Calculated results with some random noise added

approximate HSE06 run on monoclinic HfO2 in P21/c, substitutional Y on the Hf site and Ba on the Hf sublattice on neighbouring sites (remark: the host may rearrange around Ba_Hf–Y_Hf(+2); the host may rearrange around Ba_Hf(+1); a lower state of Ba_Hf(+1) may be missing; the host may rearrange around Y_Hf(+1)) finished: association energy for Ba_Hf(+1) + Y_Hf(+1) → Ba_Hf–Y_Hf(+2) = 0.41 eV